Values estimated by a neural network

ML-r2SCAN+rVV10 shifted to the HSE06 gap run on CrTiNb2O10 (P-4m2) finished: efficiency of an ideal solar cell 0.5 μm thick by direct absorption = 2.6 %